* CdF2·H2O (space group C2): ML-DFT-r2SCAN vibrational free energy (600 K) 20 meV/atom
* CdS(110) [F-43m]/ZrO<sub>2</sub>(110) [Pca2<sub>1</sub>] heterojunction: ML-r2SCAN+rVV10 with HSE06 band edges conduction offset (film less substrate) -1.90 eV
* ZnAlPTe (space group R3m), at 300 K: ML-DFT-r2SCAN heat capacity weighted anharmonic linewidth percent of frequency 0.58
* monoclinic BaIr<sub>5</sub>Se<sub>8</sub> (barium iridium selenide) (space group C2/m): ML-DFT-r2SCAN volume 20.9 Å³ per atom
* monoclinic GaB<sub>3</sub>O<sub>6</sub> (space group C2): ML-DFT-r2SCAN elastic constant (C33) 63 GPa
* tetragonal intermetallic HfBi<sub>2</sub> (space group I4/mmm): ML-r2SCAN+rVV10 states at Fermi level with spin-orbit coupling 0.512 per eV per atom
* rhombohedral intermetallic Ir<sub>10</sub>PdRh<sub>8</sub>Au (space group R3m): ML-DFT-r2SCAN absorption of a small sphere in water (400 to 700 nm) 7.25 μm²/μm³
* triclinic Pr<sub>5</sub>Si<sub>2</sub>O<sub>17</sub>Se<sub>3</sub>F (space group P-1), I at the O position, Δμ at the growth limit of lowest defect ΔH<sub>f</sub>: ML-r2SCAN with HSE06 band edges (remark: further charges may be stable) formation energy with Fermi level at valence band top (charge 0) 3.10 eV
* half-Heusler IrTaGe: ML-r2SCAN+SOC valence spin splitting 28.41 meV
* rhombohedral RaB<sub>2</sub>F<sub>6</sub> (space group R3m): ML-r2SCAN+rVV10 shifted to the HSE06 gap refractive index at long wavelengths 1.434
* trigonal In<sub>2</sub>Y<sub>7</sub>As<sub>2</sub>S<sub>8</sub> (space group P-31m): ML-DFT-r2SCAN (remark: probably metallic, and in good metals electrons carry most of the heat) minimum lattice thermal conductivity 0.616 W/(m K)
* amorphous W34Ba24Sn23In19 oxide: ML-r2SCAN+rVV10 (remark: a learned potential made the glass) mean bond length 2.247 Å
* amorphous As75Ge17Ga8 oxide: ML-r2SCAN+rVV10 (remark: a learned potential made the glass) mean coordination of the cations 4.34
* hexagonal Pt<sub>6</sub>CaSb<sub>2</sub> (platinum calcium antimonide) (space group P-62m): ML-DFT-r2SCAN permittivity at 633 nm (ε2) 24.2
* monoclinic Rb<sub>4</sub>TiO<sub>4</sub> (rubidium titanium oxide) (space group P2<sub>1</sub>/c): ML-r2SCAN+SOC r2SCAN gap with the coupling 3.57 eV
* orthorhombic intermetallic Ca<sub>6</sub>Pd<sub>2</sub>Ag (space group Immm): ML-DFT-r2SCAN width of hyperbolic range 0.000 eV